{"compound": "(0001) hafnium diboride surface", "space_group": "P6/mmm", "method": "ML-DFT (r2SCAN)", "work function [eV]": 4.5}
{"compound": "(11-2) Cu2Si3 surface", "space_group": "C2/m", "method": "ML-DFT-PBEsol", "work function [eV]": 4.7}